Estimates, from a fitted model

# ML-estimated E_g^dir [eV]; ML-estimated thermal conductivity λ [W/(m K)]; ML-estimated atomic volume Ω [Å³]; ML-estimated bulk modulus [GPa]
SnCaS₂ | 1.89, 1.6, 24.0, 48.7
Ag₂Se₃ (Cmc2₁, no. 36) | 1.03, 0.42, 23.5, 33.2
Sn0.96Ge0.04Te | 0.10, 2.3, 31.5, 37.8
La₂Ce₃W₄N₁₃ | 1.26, 3.8, 13.48, 160
AgRhSiS₄ | 1.81, 1.3, 18.64, 75
Ba₂CoSe₃ | 1.42, 0.9, 29.5, 39.2
Tl3Ga13S21 | 3.53, 1.1, 22.9, 36.9
NbAg₃S₄ | 2.91, 1.1, 25.1, 25.6